## R-3m CuGaO2(01-12) with a R-3c LaCuO3(01-12) overlayer
ML-r2SCAN+rVV10 with HSE06 band edges results
remark: this method failed a lab check
Schottky barrier to the conduction band: 1.57 eV

## Cm B4C(010) with a P6/mmm HfB2(10-11) overlayer
ML-r2SCAN+rVV10 with HSE06 band edges results
remark: this method failed a lab check
Schottky barrier to the conduction band: 2.28 eV

## Pnma La2TiO5(010) with a Fm-3m Al(110) overlayer
ML-r2SCAN+rVV10 with HSE06 band edges results
remark: this method failed a lab check
Schottky barrier to the conduction band: 0.76 eV

## Pmc21 AlInN2(100) [wurtzite (11-20)] with a Fm-3m Al(100) overlayer, fit 2
ML-r2SCAN+rVV10 with HSE06 band edges results
remark: this method failed a lab check
Schottky barrier to the conduction band: 0.31 eV

## Cmce BaB2Se6(001) with a P63/mcm Sc5Si3(10-10) overlayer
ML-r2SCAN+rVV10 with HSE06 band edges results
remark: this method failed a lab check
Schottky barrier to the conduction band: 0.99 eV

## R-3m MgB9N(10-11) with a C2/m TaSb2(001) overlayer
ML-r2SCAN+rVV10 with HSE06 band edges results
remark: this method failed a lab check
Schottky barrier to the conduction band: 1.06 eV

## Cmc21 Bi2GeO5(110) with a P42/mnm RuO2(101) overlayer
ML-r2SCAN+rVV10 with HSE06 band edges results
remark: this method failed a lab check
Schottky barrier to the conduction band: 1.38 eV

## Pm-3m LaAlO3(110) with a Fddd TiSi2(001) overlayer
ML-r2SCAN+rVV10 with HSE06 band edges results
remark: this method failed a lab check
Schottky barrier to the conduction band: 0.75 eV

## Cmc21 BaZnF4(110) with a R-3m Sb(0001) overlayer
ML-r2SCAN+rVV10 with HSE06 band edges results
remark: this method failed a lab check
Schottky barrier to the conduction band: 3.09 eV

## R-3m GeSb2Te4(0001) with a Fm-3m LaTe(100) overlayer
ML-r2SCAN+rVV10 with HSE06 band edges results
remark: this method failed a lab check
Schottky barrier to the conduction band: -0.29 eV

## Pm-3m YMg(100) on P63/mmc InGaO3(0001)
ML-r2SCAN+rVV10 with HSE06 band edges results
remark: this method failed a lab check
Schottky barrier to the conduction band: -0.51 eV

## Pbam Bi2Al4O9(001) with an I41md NbAs(001) overlayer
ML-r2SCAN+rVV10 with HSE06 band edges results
remark: this method failed a lab check
Schottky barrier to the conduction band: 1.28 eV

## Pnma SnS(100) with a P63/mmc Hf(10-11) overlayer
ML-r2SCAN+rVV10 with HSE06 band edges results
remark: this method failed a lab check
Schottky barrier to the conduction band: 0.26 eV

## Pm-3n W(100) on P63mc BeO(0001)A
ML-r2SCAN+rVV10 with HSE06 band edges results
remark: this method failed a lab check
Schottky barrier to the conduction band: 4.60 eV

## Fm-3m Al(111) on P-3m1 Pr2O2S(0001)
ML-r2SCAN+rVV10 with HSE06 band edges results
remark: this method failed a lab check; 4f levels left out
Schottky barrier to the conduction band: 0.78 eV

## I-4 Ni3P(110) on P21/c HfO2(10-1)
ML-r2SCAN+rVV10 with HSE06 band edges results
remark: this method failed a lab check
Schottky barrier to the conduction band: 2.34 eV

## Pa-3 MgSe2(100) with a Fm-3m Pd(100) overlayer
ML-r2SCAN+rVV10 with HSE06 band edges results
remark: this method failed a lab check
Schottky barrier to the conduction band: 1.78 eV

## Pnna BiTaO4(010) with a R-3m Pt2Te3(0001) overlayer
ML-r2SCAN+rVV10 with HSE06 band edges results
remark: this method failed a lab check
Schottky barrier to the conduction band: 2.82 eV

## Pnma CaZrO3(001) with a P6/mmm YSi2(11-20) overlayer
ML-r2SCAN+rVV10 with HSE06 band edges results
remark: this method failed a lab check
Schottky barrier to the conduction band: 1.46 eV

## Fm-3m TaN(100) on P-3m1 Sm2O2Se(01-11)
ML-r2SCAN+rVV10 with HSE06 band edges results
remark: this method failed a lab check; 4f levels left out
Schottky barrier to the conduction band: 0.66 eV

## P4/nmm PrOCl(001) with a Pm-3m TiTc(100) overlayer
ML-r2SCAN+rVV10 with HSE06 band edges results
remark: this method failed a lab check; 4f levels left out
Schottky barrier to the conduction band: 1.60 eV

## Cmcm BaPdS2(110) with a P-3m1 Ta2C(01-11) overlayer
ML-r2SCAN+rVV10 with HSE06 band edges results
remark: this method failed a lab check
Schottky barrier to the conduction band: 0.04 eV

## P-3m1 La2O3(01-11) with a P63/mmc Tm(10-10) overlayer, fit 3
ML-r2SCAN+rVV10 with HSE06 band edges results
remark: this method failed a lab check; 4f levels left out
Schottky barrier to the conduction band: 0.95 eV

## C2/m As2Te3(001) with a Fddd TiSi2(111) overlayer
ML-r2SCAN+rVV10 with HSE06 band edges results
remark: this method failed a lab check
Schottky barrier to the conduction band: 0.22 eV